# Values estimated by a neural network (not simulated directly)

Si–Al₂O₃ interface, with 4.5 O/nm² at the interface / ML-DFT (r2SCAN) (remark: a learned potential made the glass) / work of separation W_sep without relaxation: 2.40 J/m^2
LaSi–SiO₂ interface / ML-DFT (r2SCAN) (remark: a learned potential made the glass) / work of separation W_sep without relaxation: 2.03 J/m^2
BiRu–HfO₂ interface, with 7 O/nm² at the interface / ML-DFT (r2SCAN) (remark: a learned potential made the glass) / work of separation W_sep without relaxation: 1.90 J/m^2
MoZr–HfO₂ interface, with 7 O/nm² at the interface / ML-DFT (r2SCAN) (remark: a learned potential made the glass) / work of separation W_sep without relaxation: 3.35 J/m^2
Au₃Sr–Al₂O₃ interface / ML-DFT (r2SCAN) (remark: a learned potential made the glass) / work of separation W_sep without relaxation: 1.34 J/m^2
crystalline Ti3SrN4 on amorphous HfSiO4 with 2 O/nm² between them / ML-DFT (r2SCAN) (remark: a learned potential made the glass) / work of separation W_sep without relaxation: 2.29 J/m^2
crystalline W₃Al–Al₂O₃ interface, with 7 O/nm² at the interface / ML-DFT (r2SCAN) (remark: a learned potential made the glass) / work of separation W_sep without relaxation: 1.85 J/m^2
Cr₃La–Al₂O₃ interface / ML-DFT (r2SCAN) (remark: a learned potential made the glass) / work of separation W_sep without relaxation: 2.51 J/m^2
crystalline ReC on amorphous Al2O3 / ML-DFT (r2SCAN) (remark: a learned potential made the glass) / work of separation W_sep without relaxation: 1.19 J/m^2
TcSi–HfO₂ interface / ML-DFT (r2SCAN) (remark: a learned potential made the glass) / work of separation W_sep without relaxation: 1.53 J/m^2
BePd–HfO₂ interface / ML-DFT (r2SCAN) (remark: a learned potential made the glass) / work of separation W_sep without relaxation: 2.35 J/m^2
Ga₃Hf–ZrO₂ interface / ML-DFT (r2SCAN) (remark: a learned potential made the glass) / work of separation W_sep without relaxation: 1.28 J/m^2
crystalline Ta3Be on amorphous Al2O3 / ML-DFT (r2SCAN) (remark: a learned potential made the glass) / work of separation W_sep without relaxation: 3.45 J/m^2
Ru₃W–ZrO₂ interface, with 7 O/nm² at the interface / ML-DFT (r2SCAN) (remark: a learned potential made the glass) / work of separation W_sep without relaxation: 2.37 J/m^2
Ru₃W–SiO₂ interface / ML-DFT (r2SCAN) (remark: a learned potential made the glass) / work of separation W_sep without relaxation: 1.01 J/m^2
largely disordered Tl–HfO₂ interface / ML-DFT (r2SCAN) (remark: a learned potential made the glass) / work of separation W_sep without relaxation: 0.32 J/m^2
NiTl–ZrO₂ interface, with 4.5 O/nm² at the interface / ML-DFT (r2SCAN) (remark: a learned potential made the glass) / work of separation W_sep without relaxation: 1.65 J/m^2
crystalline AgNi–ZrO₂ interface / ML-DFT (r2SCAN) (remark: a learned potential made the glass) / work of separation W_sep without relaxation: 1.00 J/m^2
Mn–ZrO₂ interface, with 7 O/nm² at the interface / ML-DFT (r2SCAN) (remark: a learned potential made the glass) / work of separation W_sep without relaxation: 2.84 J/m^2
Ca₃Ta–SiO₂ interface / ML-DFT (r2SCAN) (remark: a learned potential made the glass) / work of separation W_sep without relaxation: 3.09 J/m^2
AuTi–Al₂O₃ interface, with 4.5 O/nm² at the interface / ML-DFT (r2SCAN) (remark: a learned potential made the glass) / work of separation W_sep without relaxation: 2.69 J/m^2
Os₃Y–HfO₂ interface / ML-DFT (r2SCAN) (remark: a learned potential made the glass) / work of separation W_sep without relaxation: 3.14 J/m^2
largely disordered Ca₃Rh–Al₂O₃ interface, with 4.5 O/nm² at the interface / ML-DFT (r2SCAN) (remark: a learned potential made the glass) / work of separation W_sep without relaxation: 2.71 J/m^2
crystalline MoVC₂–ZrO₂ interface / ML-DFT (r2SCAN) (remark: a learned potential made the glass) / work of separation W_sep without relaxation: 1.28 J/m^2